ML-r2SCAN meta-GGA predicts that Ba2Y3Zn2P3S7 [P1] (at 300 K) has a kL (no isotope scattering) of 1.84 W/mK.

ML-DD-RSH-CAM predicts that F at the Te position (FTe) in cubic ordered CdTe₀.₂₅Se₀.₇₅ [P4̄3m, cubic] (remark: further charges may be stable) has an E(+/0) - E_VBM of 1.85 eV.

ML-r2SCAN+rVV10 with HSE06 band edges predicts that strontium selenide (100) grown on scandium niobate (110) has a valence band offset Ev(SrSe) − Ev(ScNbO₄) of 2.96 eV.

ML-r2SCAN+U+rVV10 gives tetragonal Mg₂CuAgO₆ [I4mm, tetragonal] a G-modulus of 48.1 GPa.